Rough figures, taken from calculations and perturbed at random.

For reference, the approximate r2SCAN meta-GGA ε(2+/+) − Ev for Li on Al's site next to Y on Al's site in wurtzite AlN (P63mc) (remark: the host may rearrange around Li_Al–Y_Al(+2); the host may rearrange around Li_Al–Y_Al(+1)) is -0.5 eV.
The ε(+/0) − Ev obtained with approximate HSE06 hybrid DFT for a Li–Mn defect pair (Li_Ga–Mn_Ga) in wurtzite gallium(III) nitride (P6_3mc) is about 0.30 eV.
For reference, the approximate r2SCAN meta-GGA ε(+/0) − Ev for a Ca–Mn defect pair (Ca_Ga–Mn_Ga) in hexagonal gallium(III) nitride is 0.87 eV.
The table lists the approximate r2SCAN meta-GGA ε(-/2-) − Ev for a Pt–H defect pair (Pt_Si–H_i) in silicon-I (remark: at or just beyond a band edge in HSE06) as about 1.1 eV.
Approximate HSE06 hybrid DFT | a Si–vacancy defect pair (Si_Hf–V_Hf) in hafnon (hafnium orthosilicate) (remark: Si_Hf–v_Hf(-4) may not be converged) | ε(2-/4-) − Ev | about 1.94 eV
For a system consisting of a Ge–La defect pair (Ge_Zr–La_Zr) in monoclinic zirconium oxide (remark: the host may rearrange around Ge_Zr–La_Zr(+1)), the approximate HSE06 hybrid DFT ε(+/0) − Ev is about 0.30 eV.
The ε(+/0) − Ev obtained with approximate HSE06 hybrid DFT for a vacancy of S next to interstitial H in 2H-MoS2 (P63/mmc) is -0.66 eV.
Approximate PBE0 puts the ε(3+/+) − Ev for a N–vacancy defect pair (N_O–V_O) in monoclinic ordered Hf0.5Zr0.5O2 (Pc, atomically ordered alloy) (remark: a level of N_O–v_O may be missing) at 2.46 eV.
Approximate r2SCAN meta-GGA ε(3+/+) − Ev for a La–N defect pair (La_Zr–N_O) in monoclinic zirconium oxide: about 0.7 eV.
Property: ε(2+/0) − Ev; system: a La–La defect pair (La_Hf–La_Hf) in monoclinic ordered Hf0.5Zr0.5O2 (Pc, atomically ordered alloy) (remark: the host may rearrange around La_Hf–La_Hf(+2); the host may rearrange around La_Hf–La_Hf(0); La_Hf–La_Hf can rearrange into a lower defect); approximate PBE0 value: about 0.98 eV.
Q: What is the approximate PBE0 ε(+/3-) − Ev for a N–vacancy defect pair (N_O–V_La) in rhombohedral perovskite lanthanum aluminum oxide? A: 2.76 eV.
Evaluating the ε(+/-) − Ev for a C–H defect pair (C_O–H_i) in m-zirconium oxide with approximate HSE06 hybrid DFT gives about 3.0 eV.
Q: What is the approximate HSE06 hybrid DFT ε(0/2-) − Ev for a Zr–vacancy defect pair (Zr_Ga–V_Ga) in β-gallia (C2/m) (remark: Zr_Ga–v_Ga can rearrange into a lower defect)? A: about 1.4 eV.
